Machine-learning estimates, not calculations

## CrVO4-type InVO4 (010) grown on cubic CdF2 (111)
ML-predicted r2SCAN+rVV10 results
interfacial work of separation: 1.18 J/m^2

## hexagonal LaZn5 (10-10) grown on tetragonal ZnGeP2 (101)
ML-predicted r2SCAN+rVV10 results
remark: this method failed a lab check: work of separation
interfacial work of separation: 2.15 J/m^2

## R-3m PtTe(0001) on Pm-3n V3Sn(100)
ML-predicted r2SCAN+rVV10 results
interfacial work of separation: 1.95 J/m^2

## cubic ZrB12 (110) grown on CsCl-type TbMg (100)
ML-predicted r2SCAN+rVV10 results
interfacial work of separation: 3.84 J/m^2

## C2/m Pt3Si(10-1) on P-6m2 TaN(11-20)
ML-predicted r2SCAN+rVV10 results
interfacial work of separation: 3.5 J/m^2

## Ca (001)/LaPO4 (010) interface
ML-predicted r2SCAN+rVV10 results
remark: this method failed a lab check: a work of adhesion's change between two substrates
interfacial work of separation: 0.74 J/m^2

## hexagonal Mg (10-11) grown on cubic LaPt2 (100)
ML-predicted r2SCAN+rVV10 results
interfacial work of separation: 2.26 J/m^2

## C2/m Ni3Sn4(001) on Cmcm BaPd(010)
ML-predicted r2SCAN+rVV10 results
interfacial work of separation: 1.24 J/m^2

## Pm-3m ThRh3(110) on Pa-3 PdAs2(100)
ML-predicted r2SCAN+rVV10 results
interfacial work of separation: 3.32 J/m^2

## CoAl (110)/MgCO3 (10−14) interface
ML-predicted r2SCAN+rVV10 results
remark: this method failed a lab check: a work of adhesion's change between two substrates
interfacial work of separation: 0.47 J/m^2

## delafossite PtCoO2 (01-12) grown on rhombohedral Bi2Se3 (0001)
ML-predicted r2SCAN+rVV10 results
remark: this method failed a lab check: work of separation
interfacial work of separation: 0.57 J/m^2

## orthorhombic TiSi (210) grown on rhombohedral NiTiO3 (10-11)
ML-predicted r2SCAN+rVV10 results
remark: this method failed a lab check: work of separation
interfacial work of separation: 1.83 J/m^2

## Pa-3 PtAs2(100) on P-4m2 InGaAs2(100) [zincblende (110)]
ML-predicted r2SCAN+rVV10 results
interfacial work of separation: 1.27 J/m^2

## bct In (001) grown on cubic Xe (100)
ML-predicted r2SCAN+rVV10 results
remark: this method failed a lab check: work of separation
interfacial work of separation: 0.16 J/m^2

## Cmcm FeAl6(100) on F-43m BP(110)
ML-predicted r2SCAN+rVV10 results
remark: this method failed a lab check: work of separation
interfacial work of separation: 1.87 J/m^2

## tetragonal ZnSnP2 (101) grown on rhombohedral AgScO2 (0001)
ML-predicted r2SCAN+rVV10 results
interfacial work of separation: 1.72 J/m^2

## tetragonal Ba2Nb5O9 (001) grown on tetragonal FeNi (001)
ML-predicted r2SCAN+rVV10 results
interfacial work of separation: 2.17 J/m^2

## cubic CsPbCl3 (110) grown on rhombohedral KNdTe2 (10-14)
ML-predicted r2SCAN+rVV10 results
interfacial work of separation: 0.4 J/m^2

## orthorhombic Pd3S (001) grown on TiSi2 (001) [Cmcm]
ML-predicted r2SCAN+rVV10 results
interfacial work of separation: 3.05 J/m^2

## Ba(110) on MoN(10−11) (δ-MoN structure)
ML-predicted r2SCAN+rVV10 results
remark: this method has passed no lab check, and failed one on pairs that react
interfacial work of separation: 1.96 J/m^2

## orthorhombic Ag5SbS4 (010) grown on trigonal SrMg2As2 (0001)
ML-predicted r2SCAN+rVV10 results
interfacial work of separation: 0.53 J/m^2

## tetragonal NbPd3 (101) grown on cubic ScPdSb (110)
ML-predicted r2SCAN+rVV10 results
remark: this method failed a lab check: work of separation
interfacial work of separation: 2.85 J/m^2

## GdFeO3-type SrRuO3 (010) grown on orthorhombic ZrPtGe (100)
ML-predicted r2SCAN+rVV10 results
interfacial work of separation: 5.46 J/m^2

## rhombohedral Sr2NI (0001) grown on cubic Rb2SnCl6 (111)
ML-predicted r2SCAN+rVV10 results
interfacial work of separation: 0.15 J/m^2

## P-3m1 Ag2F(01-11) on Fm-3m TaN(100)
ML-predicted r2SCAN+rVV10 results
interfacial work of separation: 2.3 J/m^2

## cubic V3Si (100) grown on hexagonal VB2 (10-12)
ML-predicted r2SCAN+rVV10 results
interfacial work of separation: 4.53 J/m^2

## P4/mmm TaRu(101) on Fd-3m LaRu2(111)
ML-predicted r2SCAN+rVV10 results
interfacial work of separation: 3.27 J/m^2

## cubic PdCu3 (110) grown on orthorhombic TiGe2 (010)
ML-predicted r2SCAN+rVV10 results
interfacial work of separation: 2.96 J/m^2

## Ce(001) on MgSiN2(100) (β-NaFeO2 structure)
ML-predicted r2SCAN+rVV10 results
remark: this method failed its lab check
interfacial work of separation: 2.13 J/m^2

## P63/mmc TaS2(0001) on C2/m Al2O3(100)
ML-predicted r2SCAN+rVV10 results
remark: this method failed a lab check: work of separation
interfacial work of separation: 0.36 J/m^2

## Fm-3m Ag(110) on Fddd Sc2S3(001)
ML-predicted r2SCAN+rVV10 results
remark: this method failed a lab check: work of separation
interfacial work of separation: 0.92 J/m^2

## I-42d CuAlS2(101) on Pnnm InS(101)
ML-predicted r2SCAN+rVV10 results
interfacial work of separation: 0.51 J/m^2